# ML estimates for materials that may not exist (not first-principles results)

ML-r2SCAN+U run on rhombohedral Nb2V3NiNO13 (R3m) finished: E_f = -2.23 eV atom⁻¹
ML-DFT-r2SCAN run on monoclinic IrSiAs (P2_1/c) finished: E_f = -0.55 eV atom⁻¹
ML-r2SCAN+U run on monoclinic CaMoF5 (P2_1) finished: E_f = -3.38 eV atom⁻¹
ML-DFT-r2SCAN run on monoclinic Pd8Ga2Bi (C2/m) finished: E_f = -0.41 eV atom⁻¹
ML-DFT-r2SCAN run on orthorhombic Sc3HfCo4 (Pmmm) finished: E_f = -0.33 eV atom⁻¹
ML-DFT-r2SCAN run on rhombohedral Ba3Bi(BO3)3 (R-3) finished: E_f = -2.74 eV atom⁻¹
ML-DFT-r2SCAN run on triclinic Mn7Co12 (P-1) finished: E_f = -0.02 eV atom⁻¹
ML-DFT-r2SCAN run on trigonal Ca3Cr2Cd3SO (P3m1) finished: E_f = -1.02 eV atom⁻¹
ML-r2SCAN+rVV10 run on Ba2(CN2)Cl2 (C2/m) finished: E_f = -1.88 eV atom⁻¹
ML-DFT-r2SCAN run on orthorhombic Dy2CuAl2O7 (Pnnm) finished: E_f = -3.13 eV atom⁻¹
ML-DFT-r2SCAN run on Sr2AgSnS5 (Cmc21) finished: E_f = -1.23 eV atom⁻¹
ML-r2SCAN+rVV10 run on Zr2Sn2Mo4As9N3 (R3) finished: E_f = -0.54 eV atom⁻¹
ML-r2SCAN+rVV10 run on orthorhombic LiIrGa2 (Cmm2) finished: E_f = -0.52 eV atom⁻¹
ML-DFT-r2SCAN run on tetragonal Tl3PbCl5 (P4_1) finished: E_f = -1.25 eV atom⁻¹
ML-r2SCAN+U run on triclinic MgSrCuO3 (P-1) finished: E_f = -2.28 eV atom⁻¹
ML-DFT-r2SCAN run on YAuSn (F-43m) finished: E_f = -0.97 eV atom⁻¹